Predictions of a model fitted to DFT for known or invented materials (not calculations):

crystal  space group  functional  remark  result
amorphous Al65Y23Hf12 oxide  -  ML-r2SCAN with HSE06's shift  a learned potential made the glass; this method failed a lab check  estimated E_g (Tauc) 5.87 eV
AgTa2O6 (silver tantalum oxide)  #60  ML-HSE  -  high-frequency relative permittivity 5.52